Estimated by a model fitted to DFT

Within ML-estimated hybrid DFT (HSE06), the P–Co complex (P_{C}–Co_{i}) in 4H-SiC is found to have an Eb (P_{C}^+1 + Co_{i}^0 ⇌ (P_{C}-Co_{i})^+1, positive means attraction) of 0.11 eV.
Within ML-hybrid DFT (HSE06), W on Hf's site next to W on Hf's site in HfO2 (Pca21) is found to have an Eb (W_{Hf}^+1 + W_{Hf}^+1 ⇌ (W_{Hf}-W_{Hf})^+2, positive means attraction) of 0.26 eV.
The Al–Si complex (Al_{Ga}–Si_{As}) in GaAs was studied in ML-hybrid DFT (HSE06), where its Eb (Al_{Ga}^0 + Si_{As}^-1 ⇌ (Al_{Ga}-Si_{As})^-1, positive means attraction) equals -0.1 eV.